Calculated results with some random noise added

GaN, complex formed by arsenic substituting for nitrogen and hydrogen in an interstitial position
functional: approximate HSE06 hybrid DFT
pairing energy (neutral pair from neutral constituents, positive = bound): -0.06 eV

rhombohedral LaAlO3 in R-3c, complex formed by a lanthanum monovacancy and an oxygen monovacancy
functional: approximate HSE06 hybrid DFT
(-2/-3) charge transition level above the VBM: 4.49 eV

4H-SiC in P63mc, Mg on Si's site next to a vacancy of C
functional: approximate HSE06 hybrid DFT
(+1/0) charge transition level above the VBM: 0.78 eV

Si, complex formed by a substitutional germanium atom and chromium in an interstitial position
functional: approximate HSE06 hybrid DFT
pairing energy (EF = Ev + Eg/2, positive = bound): -0.38 eV

alpha-quartz SiO2 in P3_221, complex formed by a silicon monovacancy and hydrogen in an interstitial position
functional: approximate HSE06 hybrid DFT
pairing energy (V_Si′ + H_i^{•} → (V_Si-H_i)^{×}, positive = bound): 3.82 eV

cubic ZnS in F-43m, tantalum interstitial migration, zinc-blende, q = +4, unpaired electrons: 1
functional: approximate r2SCAN meta-GGA
remark: In r2SCAN a form with the displaced host atom further from the guest, or the host further rearranged, lies up to 0.2 eV below the lowest compact form
Em (3D): 1.1 eV

monoclinic ordered Hf0.5Zr0.5O2 in Pc, complex formed by nitrogen substituting for oxygen and yttrium substituting for hafnium, an ordered alloy
functional: approximate HSE06 hybrid DFT
remark: the host may rearrange around N_O–Y_Hf(+4); N_O–Y_Hf(+4) may not be converged; the host may rearrange around N_O(+5); N_O(+5) may not be converged
pairing energy (N_O^{•••••} + Y_Hf′ → (N_O-Y_Hf)^{••••}, positive = bound): 1.08 eV

baddeleyite-type HfO2, complex formed by magnesium substituting for hafnium and an oxygen monovacancy
functional: approximate HSE06 hybrid DFT
(0/-1) charge transition level above the VBM: 4.67 eV

beta-Ga2O3, complex formed by indium substituting for gallium and lithium substituting for gallium
functional: approximate HSE06 hybrid DFT
pairing energy (In_Ga^{×} + Li_Ga^{×} → (In_Ga-Li_Ga)^{×}, positive = bound): 0.23 eV

ZnO, complex formed by lithium substituting for zinc and silicon substituting for zinc
functional: approximate HSE06 hybrid DFT
remark: Li_Zn probably holds its hole too weakly here
pairing energy (EF = Ev + Eg/2, positive = bound): 0.91 eV

C in Fd-3m, Mg on C's site next to S on C's site
functional: approximate HSE06 hybrid DFT
pairing energy (Mg_C′ + S_C^{••} → (Mg_C-S_C)^{•}, positive = bound): 4.4 eV

Ge, complex formed by a substitutional indium atom and fluorine in an interstitial position
functional: approximate HSE06 hybrid DFT
pairing energy (neutral pair from neutral constituents, positive = bound): 0.86 eV

rhombohedral YOF in R-3m, gallium interstitial migration, rhombohedral, q = +3
functional: approximate r2SCAN meta-GGA
remark: In r2SCAN a form with the displaced host atom further from the guest, or the host further rearranged, lies up to 0.4 eV below the lowest compact form; In r2SCAN the search met a form with two or more host atoms on other elements' sites, 2.1 eV under the path's top
E_mig within the (0 0 1) plane: 2.05 eV

bixbyite In2O3 in Ia-3, Hf on In's site next to interstitial F
functional: approximate HSE06 hybrid DFT
remark: Hf_In–F_i can rearrange into a lower defect; F_i can rearrange into a lower defect
pairing energy (EF = Ev + Eg/2, positive = bound): 0.91 eV

hexagonal La2O3 in P-3m1, complex formed by strontium substituting for lanthanum and yttrium substituting for lanthanum
functional: approximate HSE06 hybrid DFT
(0/-1) charge transition level below the CBM: 5.07 eV

hexagonal BeO in P6_3mc, tantalum interstitial migration, wurtzite, q = +2, unpaired electrons: 1
functional: approximate r2SCAN meta-GGA
E_mig within the (0 0 1) plane: 1.38 eV

cubic Y2O3 in Ia-3, complex formed by an yttrium monovacancy and hydrogen in an interstitial position
functional: approximate HSE06 hybrid DFT
remark: the host may rearrange around v_Y–H_i(+1)
(+1/-2) charge transition level above the VBM: 2.18 eV

tetragonal GeO2 in P4_2/mnm, diffusion of the Sr_Ge-V_Ge complex, rutile, q = -6
functional: approximate HSE06 hybrid DFT
remark: The guest and the vacancy have formal charges of one sign, so they may repel, and be kept together only by the definition
ΔEm ([1 1 0] direction): 1.93 eV

GaP, complex formed by oxygen substituting for phosphorus and tellurium substituting for phosphorus
functional: approximate HSE06 hybrid DFT
remark: the host may rearrange around O_P–Te_P(0)
pairing energy (O_P′ + Te_P^{•} → (O_P-Te_P)^{×}, positive = bound): 0.88 eV

alpha-Al2O3 in R-3c, interstitial Cu
functional: approximate HSE06 hybrid DFT
(+3/+2) charge transition level above the VBM: 0.74 eV

Si2N2O in Cmc21, C on N's site
functional: approximate HSE06 hybrid DFT
(+1/0) charge transition level above the VBM: 0.21 eV

monoclinic ZrO2 in P2_1/c, complex formed by nitrogen substituting for oxygen and nitrogen substituting for oxygen
functional: approximate HSE06 hybrid DFT
remark: N_O–N_O(+6) may not be converged
(+6/+4) charge transition level above the VBM: 0.85 eV

tetragonal SrTiO3, complex formed by iron substituting for titanium and an oxygen monovacancy
functional: approximate HSE06 hybrid DFT
remark: sensitive to the host's soft mode; the perfect host can distort, which the reference lacks
pairing energy (Fe_Ti′ + V_O^{••} → (Fe_Ti-V_O)^{•}, positive = bound): 0.36 eV

h-BN, complex formed by hydrogen in an interstitial position and hydrogen in an interstitial position
functional: approximate HSE06 hybrid DFT
remark: H_i–H_i(+2) is lower with its parts further apart
pairing energy (H_i^{•} + H_i^{•} → (H_i-H_i)^{••}, positive = bound): -1.12 eV